# Predictions of a model fitted to DFT

ML-r²SCAN gives the Ga–Ti exchange defect in Ti$_3$GaC$_2$ [P6$_3$/mmc, hexagonal] (charge: 0) an antisite pair formation energy (nearby sites) of 4.54 eV.
ML-r²SCAN gives Al4Sb3P [I-42m] an average electron effective mass of 0.34 m₀.
ML-r2SCAN with HSE06 band edges gives HfGa3 on InAlP2(110) (remark: this method failed a lab check) an n-type SBH of 1.03 eV.
ML-r²SCAN predicts that amorphous SiO$_2$/HfO$_2$ with a mixed-oxide dipole layer (75% Ta, 25% W) (remark: a learned potential made the glass; this method failed a lab check; the HfO2 is largely crystalline) has a ΔV$_{th}$ of -0.226 V.
ML-r2SCAN+U predicts that SrGe2O5 [P43] has a formation enthalpy of -2.30 eV per atom.
ML-r²SCAN predicts that a crystalline TaBiC$_2$ gate on a-Al$_2$O$_3$ (remark: a learned potential made the glass) has an unrelaxed interfacial separation energy per unit area of 0.70 J m-2.
ML-r2SCAN+rVV10 gives a (110) slab of Bi$_3$GaS$_6$ [Cmc2$_1$, orthorhombic] (from the bulk band edges) an E$_{vac}$ − E$_{VBM}$ of 6.12 eV.
an ML model of the study of adsorption in HSE06+D4 (starting from r2SCAN+rVV10's structures) predicts that a (001) slab of ZnGeAs$_2$ (zinc germanium arsenide) [I-42d, tetragonal] has an energy change on oxygen adsorption using the HSE06 hybrid functional with Grimme's D4 dispersion of 0.59 eV.
ML-r²SCAN predicts that Ag$_2$HfO$_3$ [P-1, triclinic] has a direction-averaged phonon thermal conductivity of the isotopically pure crystal at 300 K from the Boltzmann transport equation with r2SCAN of 2.07 W/(m K).
ML-r2SCAN+rVV10 with HSE06 band edges gives the andalusite-structured Al$_2$SiO$_5$(101)–Pd(001) interface an n-type SBH of 3.40 eV.
ML-HSE06+SOC predicts that In0.5Ga0.5Sb/MgSe0.0625Te0.9375 on InSb(110) (remark: this method failed a lab check) has a VBM of In$_{0.5}$Ga$_{0.5}$Sb relative to MgSe$_{0.0625}$Te$_{0.9375}$ of 1.52 eV.
ML-r2SCAN+rVV10 gives Ba(110) on V-ended V3Si(001) (A15 structure) (remark: this method failed a lab check) an interface separation energy of 1.89 J m-2.
ML-r²SCAN gives LuZr$_2$N$_3$ [Immm, orthorhombic] an incompressibility of 241 GPa.
ML-r2SCAN with HSE06 band edges predicts that a hydrogen interstitial in Al$_6$Co$_6$Mo$_2$As$_4$O$_{27}$ [R3m, rhombohedral] (under the most favorable growth conditions for the defect) (remark: further charges may be stable) has an E$_{form}$ (E$_F$ at midgap) of 0.87 eV.
ML-r²SCAN predicts that a (112) slab of HoTi$_2$Zn$_4$ [I4/mmm, tetragonal] has a surface energy γ of 1.62 J m-2.
ML-r2SCAN with HSE06's shift predicts that amorphous Hf60C32Al4Mg4 oxide (remark: a learned potential made the glass; this method failed a lab check) has a predicted E$_g$ (Tauc) of 5.50 eV.
ML-r²SCAN predicts that the (10-10) surface of AsSn4 [P3121] has a surface energy γ of 0.46 J m-2.
ML-r2SCAN+rVV10 gives a Cd(0001) contact to single-layer PtTe$_2$ an unrelaxed separation energy per unit area of 0.57 J m-2.
ML-r²SCAN gives a dilute Hf solute in Cu [Fm-3m] a solution energy relative to the elemental solute of 0.60 eV.
ML-r²SCAN predicts that a dilute Mo dopant in body-centered cubic tungsten has a solution energy relative to the elemental solute of -0.11 eV.
ML-r²SCAN predicts that a-(Al2O3)0.598(Y2O3)0.187(GeO2)0.214 (remark: a learned potential made the glass) has an energy of formation of -3.13 eV per atom.
ML-r2SCAN+rVV10 with HSE06 band edges predicts that monolayer PtSe2 on Sn(101) (remark: this method failed a lab check) has an n-type SBH of 0.73 eV.
ML-r2SCAN+rVV10 predicts that a-Al$_{0.7}$Zn$_{0.2}$Ge$_{0.1}$O$_{1.45}$ (remark: a learned potential made the glass) has a material density of 3.73 g/cm3.
ML-DD-r2SCANH with spin-orbit coupling predicts that Zn$_2$GaPN$_4$ [Pmn2$_1$, orthorhombic] has a predicted bandgap energy of 4.28 eV.